# Machine-learning estimates for real and hypothetical materials (not first-principles results)

At the ML-HSE06 hybrid DFT level, the SrZnNF (001) surface [P4/nmm] (from the bulk band edges) shows an ionization potential of 2.8 eV.

At the ML-r2SCAN meta-GGA level, the Rb2NiTeO6 (0001) surface [P-3m1] (from the bulk band edges) shows an ionization potential of 4.5 eV.

According to ML-r2SCAN meta-GGA, the C4H7N3O (011) surface [P21/c] (from the bulk band edges) has an ionization potential of 5.9 eV.

According to ML-HSE06 hybrid DFT, the NaYF6 (0001) surface [R-3] (from the bulk band edges) has an ionization potential of 11.3 eV.

According to ML-r2SCAN+rVV10, the SeN2O6 (20-1) surface [C2/c] (from the bulk band edges) has an ionization potential of 8.1 eV.

According to ML-r2SCAN+rVV10, the (110) surface of SnO2 [Ibam] (from the bulk band edges) has an ionization potential of 8.3 eV.

According to ML-HSE06 hybrid DFT, the RbPrSe4 (112) surface [I4/mcm] (from the bulk band edges) (remark: 4f levels left out) has an ionization potential of 4.4 eV.

At the ML-r2SCAN+rVV10 level, the GeClF (010) surface [Cmc21] (from the bulk band edges) shows an ionization potential of 7.0 eV.

At the ML-HSE06 hybrid DFT level, the Cu5SnO4(BO3)2 (101) surface [P21/c] (from the bulk band edges) shows an ionization potential of 7.0 eV.

At the ML-HSE06 hybrid DFT level, the (001) surface of Ac2CoSO6 [P21/c] (from the bulk band edges) shows an ionization potential of 4.8 eV.

According to ML-HSE06 hybrid DFT, the BaYAgTe2S (130) surface [Cmcm] (from the bulk band edges) has an ionization potential of 4.5 eV.

At the ML-HSE06 hybrid DFT level, the Fe2Nb2O7 (110) surface [C2/m] (from the bulk band edges) shows an ionization potential of 6.2 eV.

At the ML-HSE06 hybrid DFT level, the (10-14) surface of MgBeSbPSe6 [R-3] (from the bulk band edges) shows an ionization potential of 5.8 eV.

According to ML-r2SCAN+rVV10, the (10-1) surface of CsAcCoO4 [P21/m] (from the bulk band edges) has an ionization potential of 4.3 eV.

According to ML-r2SCAN meta-GGA, the colquiriite-type LiCaGaF6 (10-10) surface (from the bulk band edges) has an ionization potential of 9.8 eV.

According to ML-HSE06 hybrid DFT, the Tb2Te2S (0001) surface [R-3m] (from the bulk band edges) (remark: 4f levels left out) has an ionization potential of 6.1 eV.

According to ML-r2SCAN meta-GGA, the Cs3GeTeS3 (31-2) surface [C2/m] (from the bulk band edges) has an ionization potential of 3.8 eV.

At the ML-HSE06 hybrid DFT level, the (100) surface of SrGa2O4 [Fd-3m] (from the bulk band edges) shows an ionization potential of 6.1 eV.

According to ML-HSE06 hybrid DFT, the (011) surface of CaIn2O4 [P21/c] (from the bulk band edges) has an ionization potential of 6.7 eV.

According to ML-r2SCAN meta-GGA, the LiSrN (100) surface [P42/mmc] (from the bulk band edges) has an ionization potential of 2.1 eV.

According to ML-r2SCAN+rVV10, the HfSnTe3 (02-21) surface [R-3] (from the bulk band edges) has an ionization potential of 4.7 eV.

According to ML-HSE06 hybrid DFT, the Mg5Si2O8F2 (100) surface [P21/c] (from the bulk band edges) has an ionization potential of 7.4 eV.

At the ML-HSE06 hybrid DFT level, the PbSeF6 (02-21) surface [R-3m] (from the bulk band edges) shows an ionization potential of 8.1 eV.

According to ML-r2SCAN+rVV10, the Ca8AgBi5 (100) surface [I-4] (from the bulk band edges) has an ionization potential of 3.6 eV.

According to ML-HSE06 hybrid DFT, the C13H10FNO (010) surface [P-1] (from the bulk band edges) has an ionization potential of 5.8 eV.

According to ML-HSE06 hybrid DFT, the LiSbO3 (11-20) surface [R3c] (from the bulk band edges) has an ionization potential of 9.8 eV.

According to ML-r2SCAN+U, the MgNi(BO3)2 (21-31) surface [R-3] (from the bulk band edges) has an ionization potential of 8.0 eV.

At the ML-r2SCAN meta-GGA level, the AgNO3 (10-11) surface [R-3c] (from the bulk band edges) shows an ionization potential of 6.4 eV.

At the ML-r2SCAN+rVV10 level, the (0001) surface of MgIn4P4Te [P3m1] (from the bulk band edges) shows an ionization potential of 5.0 eV.

At the ML-r2SCAN meta-GGA level, the CsRb2ZrF7 (210) surface [P4/mbm] (from the bulk band edges) shows an ionization potential of 7.1 eV.

At the ML-r2SCAN+U level, the (011) surface of MoOBr3 [P21/c] (from the bulk band edges) shows an ionization potential of 7.1 eV.

At the ML-HSE06 hybrid DFT level, the PrNbO4 (112) surface [I41/a] (from the bulk band edges) (remark: 4f levels left out) shows an ionization potential of 8.2 eV.